Read every value below as a machine-learned estimate of what the stated method would give, not as a calculation or measurement. Some random noise has been added.

The table lists the estimated HSE06 defect-pair binding energy (all species neutral, positive for attraction) for interstitial N and the Al-on-Ge substitution side by side in SiGe (F-43m) as about 1.85 eV.
Estimated HSE06 pairwise binding energy for silicon containing the Mg_Si substitutional defect and Cr on a host lattice site as nearest neighbours (remark: all defects neutral): 1.6 eV.
When the Mo(110)/N-ended Ta2N(11-21) (ε-Fe2N structure) stack with B impurities at 9.8e14 cm⁻² between the layers (remark: this method has passed no lab check, and failed one on pairs that react) is treated with estimated r2SCAN+rVV10, the relaxed adhesion energy (work per area to split the interface, minimized over which surface keeps the impurity) is 2.86 J/m².
Estimated HSE06 predicts the cumulative binding energy for the dopant-decorated vacancy SAs3V in silicon (remark: all defects neutral) to be about 8.34 eV.
In this work, the defect-pair binding energy (all species neutral, positive for attraction) for the nearest-neighbour pair of Br substituting for Ge and Al at an interstitial site in SiGe (F-43m) at the estimated HSE06 level is 2.8 eV.
